Values estimated by a neural network (not simulated directly):

Q: What does ML-r²SCAN give for largely disordered ScNi on amorphous ZrO2 with 4.5 O/nm² between them (remark: a learned potential made the glass)?
A: The ideal work of separation with unrelaxed surfaces is 4.41 J m⁻².

Q: What does ML-HSE06 give for a N-on-Se substitution in BaYCuSe₃ [Cmcm] (remark: further charges may be stable)?
A: The (0/-) charge transition level above the VBM is 0.14 eV.